Properties predicted by machine learning for possibly hypothetical materials:

[ML-r2SCAN meta-GGA] Sr7LaCd8Si20 (Pbam): bulk modulus B = 63 GPa
[ML-r2SCAN meta-GGA] amorphous Ta2O5-TiO2-BaO (33.1 mol% BaO and 32.5 mol% Ta2O5, balance TiO2) (remark: a learned potential made the glass): εs = 18.4